Machine-learning estimates, not calculations

ML-estimated r2SCAN+rVV10 gives Pm-3m NdCd(110) on Pm-3m ScPt3(100) a work of separation of 3.7 J m⁻².

ML-estimated r2SCAN+rVV10 gives hexagonal VB₂(101̄1) on a monoclinic Ni₃Sn₄(001) substrate a work of separation of 2.2 J m⁻².

ML-estimated r2SCAN+rVV10 gives hexagonal TaS₂(0001) on a spinel Ag₂MoO₄(111) substrate (remark: this method failed a lab check: work of separation) a work of separation of 0.4 J m⁻².

ML-estimated r2SCAN+rVV10 predicts that tetragonal V₈N(100) on a rhombohedral GeTe(112̄0) substrate (remark: this method failed a lab check: work of separation) has a work of separation of 3 J m⁻².

ML-estimated r2SCAN+rVV10 gives Fm-3m ZrO2(111) on P63/mmc BN(0001) a work of separation of 0.4 J m⁻².

ML-estimated r2SCAN+rVV10 gives tetragonal Bi₂OS₂(001) on a tetragonal InGaP₂(001) [zincblende (100)] substrate a work of separation of 0.6 J m⁻².

ML-estimated r2SCAN+rVV10 predicts that Pb(111) on top of LiTaO₃(112̄0) (remark: this method failed a lab check: a work of adhesion's change between two substrates) has a work of separation of 0.4 J m⁻².

ML-estimated r2SCAN+rVV10 gives α-CdP₂(100) on a tetragonal BaO₂(001) substrate a work of separation of 0.5 J m⁻².

ML-estimated r2SCAN+rVV10 predicts that fcc Au(100) on an orthorhombic CsPbBr₃(010) substrate (remark: this method failed a lab check: work of separation) has a work of separation of 0.7 J m⁻².

ML-estimated r2SCAN+rVV10 gives cubic La(111) on a cubic Ir(111) substrate a work of separation of 4.5 J m⁻².

ML-estimated r2SCAN+rVV10 gives tetragonal CuGaTe₂(110) on a tetragonal CdSnP₂(110) substrate a work of separation of 1.3 J m⁻².

ML-estimated r2SCAN+rVV10 predicts that cubic NiMnSb(100) on a cubic Mg₃NF₃(100) substrate (remark: this method failed a lab check: work of separation) has a work of separation of 1.9 J m⁻².

ML-estimated r2SCAN+rVV10 gives β′-TaRu(101) on a CdSb-type ZnAs(010) substrate (remark: this method failed a lab check: work of separation) a work of separation of 2.6 J m⁻².

ML-estimated r2SCAN+rVV10 gives cubic Cu₃VS₄(100) on a cubic C(100) substrate a work of separation of 1.8 J m⁻².

ML-estimated r2SCAN+rVV10 gives Al(111) on top of B-terminated Ta₂B(001) (remark: this method has passed no lab check, and failed one on pairs that react) a work of separation of 3.1 J m⁻².

ML-estimated r2SCAN+rVV10 predicts that L10 MnPt(101) on a SnSe(100) [Pnma] substrate (remark: this method failed a lab check: work of separation) has a work of separation of 1.2 J m⁻².

ML-estimated r2SCAN+rVV10 gives tetragonal Sn(110) on a C15 NdMg₂(111) substrate a work of separation of 2.1 J m⁻².

ML-estimated r2SCAN+rVV10 predicts that cubic MgAg(100) on a monoclinic MoO₂(100) substrate has a work of separation of 2 J m⁻².

ML-estimated r2SCAN+rVV10 gives P-62m TaN(11-20) on Pnma Rb2ZnCl4(011) (remark: this method failed a lab check: work of separation) a work of separation of 0.4 J m⁻².

ML-estimated r2SCAN+rVV10 gives C15 YRh₂(100) on a cubic BeSe(100) substrate (remark: this method failed a lab check: work of separation) a work of separation of 2.5 J m⁻².

ML-estimated r2SCAN+rVV10 gives P-3m1 Ta2C(0001) on Fd-3m ScNi2(110) a work of separation of 4.7 J m⁻².

ML-estimated r2SCAN+rVV10 predicts that cubic LaSn₃(111) on an orthorhombic PdSi(011) substrate has a work of separation of 1.8 J m⁻².

ML-estimated r2SCAN+rVV10 predicts that Cmcm ZrSi2(010) on R-3m CaUO4(01-12) (remark: this method failed a lab check: work of separation) has a work of separation of 2.3 J m⁻².

ML-estimated r2SCAN+rVV10 gives α-Al(110) on an orthorhombic PbZrO₃(001) substrate (remark: this method failed a lab check: work of separation) a work of separation of 1.4 J m⁻².

ML-estimated r2SCAN+rVV10 predicts that Pm-3m ScPt(110) on P42/mnm TiO2(100) (remark: this method failed a lab check: work of separation) has a work of separation of 1.5 J m⁻².

ML-estimated r2SCAN+rVV10 predicts that cubic ScSe(100) on a cubic ZrRh₃(110) substrate has a work of separation of 3.2 J m⁻².

ML-estimated r2SCAN+rVV10 gives AgMg(110) on top of Ta₂C(0001) (remark: this method has passed no lab check, and failed one on pairs that react) a work of separation of 3.3 J m⁻².

ML-estimated r2SCAN+rVV10 gives Pm-3m YPd3(111) on Fddd TiSi2(010) a work of separation of 3.1 J m⁻².

ML-estimated r2SCAN+rVV10 gives orthorhombic MoP₂(010) on a monoclinic Ti₈Se₃(001) substrate a work of separation of 2.6 J m⁻².

ML-estimated r2SCAN+rVV10 gives pyrochlore Bi₂Ir₂O₇(111) on a cubic SrF₂(111) substrate (remark: this method failed a lab check: work of separation) a work of separation of 0.8 J m⁻².

ML-estimated r2SCAN+rVV10 gives Cr(110) on top of B-terminated ReB₂(0001) (remark: this method has passed no lab check, and failed one on pairs that react) a work of separation of 4.4 J m⁻².

ML-estimated r2SCAN+rVV10 predicts that hexagonal ScB₂(0001) on a hexagonal CaAgAs(101̄0) substrate (remark: this method failed a lab check: work of separation) has a work of separation of 2.8 J m⁻².